Values estimated by a neural network for possibly hypothetical materials (not first-principles results):

* ZnBeSe2 [Pna21], at 300 K: ML-r2SCAN meta-GGA median speed of heat-carrying phonons 2.5 km s⁻¹
* MgCd₂O₃ [P4/n, tetragonal]: ML-HSEsol, of the electrons alone, at long wavelengths double refraction 0.02
* Na₂Zn₃Sn [Fmmm, orthorhombic]: ML-r2SCAN meta-GGA DOS at EF with SOC 0.25 per eV per atom
* HfTi3In31Rh21 [Pm]: ML-r2SCAN meta-GGA absorption cross section per unit volume of a small sphere in water from 400 to 700 nm 15 μm²/μm³